Machine-learning estimates, not calculations

CrSi2-type TaGe₂(101̄1)/tetragonal TiAl(101) stack; estimated r2SCAN+rVV10; work of separation 3.1 J/m²
CsCl-type HoRh(110)/cubic ZrN(100) stack; estimated r2SCAN+rVV10; work of separation 2.33 J/m²
face-centered cubic Al(111)/K2NiF4-type Ba₂ZrS₄(001) stack; estimated r2SCAN+rVV10 (remark: this method failed a lab check: work of separation); work of separation 0.76 J/m²
tetragonal Cr₅B₃(101)/B2 YbIn(110) stack; estimated r2SCAN+rVV10; work of separation 3.34 J/m²